Approximate values from a learned model for materials that may not exist (not simulated directly):

## melt-quenched amorphous Si–Y–Al–O (28.5 at.% Si, 4.1 at.% Y, 1.7 at.% Al and 65.7 at.% O)
ML-r2SCAN+rVV10 results
remark: a learned potential made the glass
per-atom formation energy: -3.07 eV/atom

## melt-quenched amorphous AsSbTeSe (atomic ratio As:Sb:Te:Se = 23:22:19:36)
ML-r2SCAN+rVV10 results
remark: a learned potential made the glass
per-atom formation energy: -0.04 eV/atom

## amorphous Si98Sr2 oxide
ML-r2SCAN+rVV10 results
remark: a learned potential made the glass
per-atom formation energy: -2.99 eV/atom

## amorphous Si73B24Zr3 oxide
ML-r2SCAN+rVV10 results
remark: a learned potential made the glass
per-atom formation energy: -2.90 eV/atom

## amorphous Zr93Hf7 oxide
ML-r2SCAN+rVV10 results
remark: a learned potential made the glass
per-atom formation energy: -3.67 eV/atom

## amorphous In73Si16Ga6Mo5 oxide
ML-r2SCAN+rVV10 results
remark: a learned potential made the glass
per-atom formation energy: -2.05 eV/atom

## a-AlGaNiHf (atomic ratio Al:Ga:Ni:Hf = 70:12:10:8)
ML-DFT-r2SCAN results
remark: a learned potential made the glass
per-atom formation energy: -0.14 eV/atom

## amorphous Al41Sr37Hf12Si10 oxide
ML-r2SCAN+rVV10 results
remark: a learned potential made the glass
per-atom formation energy: -3.33 eV/atom

## melt-quenched amorphous Si–B–O–N (33.5 at.% Si, 7.9 at.% B, 18.2 at.% O and 40.4 at.% N)
ML-r2SCAN+rVV10 results
remark: a learned potential made the glass
per-atom formation energy: -1.52 eV/atom

## melt-quenched amorphous CoHfBP (atomic ratio Co:Hf:B:P = 36:4:35:25)
ML-DFT-r2SCAN results
remark: a learned potential made the glass
per-atom formation energy: -0.15 eV/atom

## melt-quenched amorphous Sc–La–O (26.8 at.% Sc, 13.2 at.% La and 60 at.% O)
ML-r2SCAN+rVV10 results
remark: a learned potential made the glass
per-atom formation energy: -3.77 eV/atom

## melt-quenched amorphous GeAs (atomic ratio Ge:As = 67:33)
ML-r2SCAN+rVV10 results
remark: a learned potential made the glass
per-atom formation energy: 0.13 eV/atom

## melt-quenched amorphous W–Ge–Al–O (19.2 at.% W, 6.8 at.% Ge, 1.1 at.% Al and 72.9 at.% O)
ML-r2SCAN+rVV10 results
remark: a learned potential made the glass
per-atom formation energy: -2.14 eV/atom

## melt-quenched amorphous LiAgTe (atomic ratio Li:Ag:Te = 56:15:29)
ML-r2SCAN+rVV10 results
remark: a learned potential made the glass
per-atom formation energy: -0.74 eV/atom

## melt-quenched amorphous Mg–P–Al–O (18 at.% Mg, 11.3 at.% P, 9.8 at.% Al and 60.9 at.% O)
ML-r2SCAN+rVV10 results
remark: a learned potential made the glass
per-atom formation energy: -2.93 eV/atom

## melt-quenched amorphous Te–Ba–Sc–O (24.44 at.% Te, 12.41 at.% Ba, 0.75 at.% Sc and 62.41 at.% O)
ML-r2SCAN+rVV10 results
remark: a learned potential made the glass
per-atom formation energy: -1.80 eV/atom

## melt-quenched amorphous Si–Al–Ta–O (15.3 at.% Si, 13.9 at.% Al, 5.6 at.% Ta and 65.3 at.% O)
ML-r2SCAN+rVV10 results
remark: a learned potential made the glass
per-atom formation energy: -3.03 eV/atom

## melt-quenched amorphous AsSeS (atomic ratio As:Se:S = 18:49:33)
ML-r2SCAN+rVV10 results
remark: a learned potential made the glass
per-atom formation energy: 0.05 eV/atom

## melt-quenched amorphous Si–B–O–N (23.3 at.% Si, 14.3 at.% B, 51.2 at.% O and 11.2 at.% N)
ML-r2SCAN+rVV10 results
remark: a learned potential made the glass
per-atom formation energy: -2.42 eV/atom

## amorphous Ge49Sb10Se29Te12
ML-r2SCAN+rVV10 results
remark: a learned potential made the glass
per-atom formation energy: -0.01 eV/atom

## amorphous Zn90Pr10 oxynitride with 18% N
ML-r2SCAN+rVV10 results
remark: a learned potential made the glass
per-atom formation energy: -1.52 eV/atom

## melt-quenched amorphous Si–Al–La–B–O (17.5 at.% Si, 11.3 at.% Al, 6.6 at.% La, 1.1 at.% B and 63.5 at.% O)
ML-r2SCAN+rVV10 results
remark: a learned potential made the glass
per-atom formation energy: -3.19 eV/atom

## melt-quenched amorphous Ti–Te–Al–O (27.6 at.% Ti, 4 at.% Te, 2 at.% Al and 66.3 at.% O)
ML-r2SCAN+rVV10 results
remark: a learned potential made the glass
per-atom formation energy: -3.02 eV/atom

## amorphous Hf50B33P17 oxide
ML-r2SCAN+rVV10 results
remark: a learned potential made the glass
per-atom formation energy: -3.13 eV/atom